Neural-network predictions for real and hypothetical materials:

Task: estimate the ML-r²SCAN+rVV10 with HSE06 band edges result for Co₂Si(100)/BeO(101̄0) (remark: this method failed a lab check).
Answer: φ_Bn 5.04 eV

Task: estimate the ML-r²SCAN+rVV10 with HSE06 band edges result for Pt(111)/MgI₂(0001), fit 2 (remark: this method failed a lab check).
Answer: φ_Bn 1.98 eV

Q: What does ML-r²SCAN+rVV10 with HSE06 band edges give for I4/mmm Mn2Au(001) on P21 HfZrO4(001) [ferroelectric hafnia (100)] (remark: this method failed a lab check)?
A: The φ_Bn is 1.26 eV.

Task: estimate the ML-r²SCAN+rVV10 with HSE06 band edges result for MoSi₂(001)/AgYTe₂(001) (remark: this method failed a lab check).
Answer: φ_Bn 0.58 eV

Task: estimate the ML-r²SCAN+rVV10 with HSE06 band edges result for I41md NbP(101) on F-43m HoAuSn(110), fit 2 (remark: this method failed a lab check; 4f levels left out).
Answer: φ_Bn 0.12 eV

Q: What does ML-r²SCAN+rVV10 with HSE06 band edges give for HfTe₂(0001)/ZnGeAs₂(110) (remark: this method failed a lab check)?
A: The φ_Bn is 0.79 eV.

Q: What does ML-r²SCAN+rVV10 with HSE06 band edges give for Mo₂GaC(0001)/ZnGeAs₂(110) (remark: this method failed a lab check)?
A: The φ_Bn is 0.35 eV.

Q: What does ML-r²SCAN+rVV10 with HSE06 band edges give for Fm-3m Ag(111) on P42/mnm SnO2(110) (remark: this method failed a lab check)?
A: The φ_Bn is -0.21 eV.